1. Ag2HgGeS4 (space group Pc), Ga on Ge's site: ML-HSE (remark: further charges may be stable) E(1+/0) - E_VBM 0.09 eV
2. CdHgO2 (space group Imm2), interstitial H: ML-DD-RSH-CAM (remark: further charges may be stable) E(1+/0) - E_VBM 2.07 eV
3. ZnInGaO4 (space group #160), calcium-on-gallium substitution: ML-r²SCAN with HSE06 band edges (remark: further charges may be stable) E(1+/0) - E_VBM 0.38 eV
4. BaYAgTe3 (space group Cmcm), La on Ba's site: ML-r²SCAN+rVV10 with HSE06 band edges (remark: further charges may be stable) E(1+/0) - E_VBM 1.31 eV
5. SiZrO4 (space group #44), silicon monovacancy: ML-HSE (remark: further charges may be stable) E(1+/0) - E_VBM 1.70 eV
6. RbH2BiO3 (space group Cc), N on O's site: ML-r²SCAN with HSE06 band edges (remark: further charges may be stable) E(1+/0) - E_VBM 0.85 eV
7. Aurivillius-phase CaBi2Ta2O9 (space group #36), tungsten-on-tantalum substitution: ML-r²SCAN with HSE06 band edges (remark: further charges may be stable) E(1+/0) - E_VBM 3.27 eV
8. Co3V2O8 (space group #166), antisite cobalt on the vanadium sublattice: ML-r²SCAN with HSE06 band edges (remark: further charges may be stable) E(1+/0) - E_VBM 1.09 eV
9. CsCuHfS3 (space group #11), antisite copper on the hafnium sublattice: ML-HSE (remark: further charges may be stable) E(1+/0) - E_VBM 0.01 eV
10. ZnSe (space group #160), fluorine-on-selenium substitution: ML-DD-RSH-CAM (remark: further charges may be stable) E(1+/0) - E_VBM 2.66 eV
11. TeOBr4 (space group #79), antisite oxygen on the bromine sublattice: ML-r²SCAN+rVV10 with HSE06 band edges (remark: further charges may be stable) E(1+/0) - E_VBM 0.62 eV
12. Ag4GeTe3 (space group #9), gold-on-germanium substitution: ML-DD-RSH-CAM (remark: further charges may be stable) E(1+/0) - E_VBM 0.06 eV
13. Cs2In2As3 (space group #12), antisite arsenic on the cesium sublattice: ML-DD-RSH-CAM (remark: further charges may be stable) E(1+/0) - E_VBM 0.36 eV
14. CaAu2O4 (space group I41/a), Pt on Ca's site: ML-HSE (remark: further charges may be stable) E(1+/0) - E_VBM 0.95 eV
15. Li4SrP2 (space group #166), magnesium-on-lithium substitution: ML-HSE (remark: further charges may be stable) E(1+/0) - E_VBM 1.60 eV
16. SrVHTeO6 (space group P21/c), N on O's site: ML-r²SCAN with HSE06 band edges (remark: further charges may be stable) E(1+/0) - E_VBM 1.45 eV